# Values estimated by a neural network for known or invented materials

ML-r²SCAN with spin–orbit coupling run on SnCdCa₂Cl₈ (space group P2/m) finished: valence spin splitting coefficient α = 0.0000 eV Å
ML-r²SCAN with spin–orbit coupling run on NbAcRb₂O₆ (space group P2₁/c) finished: valence spin splitting coefficient α = 0.0000 eV Å
ML-r²SCAN with spin–orbit coupling run on Be₂Rb₂S₃ (space group P6₃) finished: valence spin splitting coefficient α = 0.0716 eV Å
ML-r²SCAN with spin–orbit coupling run on InRb₃Cs₂I₆ (space group C2/m) finished: valence spin splitting coefficient α = 0.0000 eV Å
ML-r²SCAN with spin–orbit coupling run on BiAuCl6 (space group P-1) finished: valence spin splitting coefficient α = 0.0000 eV Å
ML-r²SCAN with spin–orbit coupling run on MgAsSe₂Br (space group C2/m) finished: valence spin splitting coefficient α = 0.0000 eV Å
ML-r²SCAN with spin–orbit coupling run on ZrNa₂Te₃O₁₂ (space group R-3m) finished: valence spin splitting coefficient α = 0.0000 eV Å
ML-r²SCAN with spin–orbit coupling run on MgSr₂Se₃ (space group Fddd) finished: valence spin splitting coefficient α = 0.0000 eV Å
ML-r²SCAN with spin–orbit coupling run on MoRb₂As₂S₆ (space group P1) finished: valence spin splitting coefficient α = 0.0875 eV Å
ML-r²SCAN with spin–orbit coupling run on NaGaS₂O₈ (space group C2/m) finished: valence spin splitting coefficient α = 0.0000 eV Å
ML-r²SCAN with spin–orbit coupling run on GaSeBr (space group Cmc2₁) finished: valence spin splitting coefficient α = 0.2158 eV Å
ML-r²SCAN with spin–orbit coupling run on digallium trisulfide (Ga₂S₃) (space group P-3m1) finished: valence spin splitting coefficient α = 0.0000 eV Å
ML-r²SCAN with spin–orbit coupling run on Pa₂LiNaN₄ (space group P-1) finished: valence spin splitting coefficient α = 0.0000 eV Å
ML-r²SCAN with spin–orbit coupling run on Tl₂MgTeSe₃ (space group P1) finished: valence spin splitting coefficient α = 0.5010 eV Å
ML-r²SCAN with spin–orbit coupling run on GdInO3 (space group R-3) finished: valence spin splitting coefficient α = 0.0000 eV Å
ML-r²SCAN with spin–orbit coupling run on C₁₆H₂₂N₂O₂₀As₄Zn₃ (space group P-1) finished: valence spin splitting coefficient α = 0.0000 eV Å
ML-r²SCAN with spin–orbit coupling run on Ni3AsPO8 (space group P-421m) finished: valence spin splitting coefficient α = 0.0288 eV Å
ML-r²SCAN with spin–orbit coupling run on ZnCaBaP₂ (space group Cmc2₁) finished: valence spin splitting coefficient α = 0.2257 eV Å
ML-r²SCAN with spin–orbit coupling run on InNaP₂O₇ (space group R-3m) finished: valence spin splitting coefficient α = 0.0000 eV Å
ML-r²SCAN with spin–orbit coupling run on LiSiAgHgS₄ (space group Pm) finished: valence spin splitting coefficient α = 0.1139 eV Å
ML-r²SCAN with spin–orbit coupling run on Al₆Ga₄Pb₃GeO₂₀ (space group C2/m) finished: valence spin splitting coefficient α = 0.0000 eV Å
ML-r²SCAN with spin–orbit coupling run on CePtI (space group P-3m1) finished: valence spin splitting coefficient α = 0.0000 eV Å
ML-r²SCAN with spin–orbit coupling run on AuSBr (space group P-1) finished: valence spin splitting coefficient α = 0.0000 eV Å
ML-r²SCAN with spin–orbit coupling run on LiBF4 (space group Cmcm) finished: valence spin splitting coefficient α = 0.0000 eV Å
ML-r²SCAN with spin–orbit coupling run on Cd₂ZnTl₃F₉ (space group P-3m1) finished: valence spin splitting coefficient α = 0.0000 eV Å
ML-r²SCAN with spin–orbit coupling run on HfCe₃K₃S₈ (space group R-3m) finished: valence spin splitting coefficient α = 0.0000 eV Å
ML-r²SCAN with spin–orbit coupling run on C₁₆H₁₅NO₃S (space group P-1) finished: valence spin splitting coefficient α = 0.0000 eV Å
ML-r²SCAN with spin–orbit coupling run on TaRb₃Te₂Se₂ (space group P1) finished: valence spin splitting coefficient α = 0.1378 eV Å
ML-r²SCAN with spin–orbit coupling run on SrHfP₂O₈ (space group C2/m) finished: valence spin splitting coefficient α = 0.0000 eV Å
ML-r²SCAN with spin–orbit coupling run on Mg₃Se₂SO₁₂ (space group P1) finished: valence spin splitting coefficient α = 0.0657 eV Å
ML-r²SCAN with spin–orbit coupling run on dithorium oxide phosphate (Th₂O(PO₄)₂) (space group Cmce) finished: valence spin splitting coefficient α = 0.0000 eV Å
ML-r²SCAN with spin–orbit coupling run on AgLaCaTe₂S (space group Cmcm) finished: valence spin splitting coefficient α = 0.0000 eV Å